LaSc0.5Ga0.5O3/CaSn0.75Zr0.25O3 heterojunction, strained to LaAl0.75Ga0.25O3 (001); an ML model of a dielectric-dependent hybrid with spin–orbit coupling (remark: this method failed a lab check); electron barrier from the first layer into the second: -1.3 eV
73.1SiO2·7.5B2O3·10.8CaO·8.6ZrO2 glass; ML-r²SCAN+rVV10 (remark: a learned potential made the glass); density: 2.5 g/cm³
AlGaN2(100) [Pmc2_1] [wurtzite (11-20)]/GeTe(100) [Fm-3m] interface; ML-r²SCAN+rVV10 with HSE06 band edges; valence offset (film less substrate): -2.7 eV
monoclinic ScAs(VO4)2(SeO4) in No. 9; ML-DFT-r2SCAN; hole mass: 6 m_e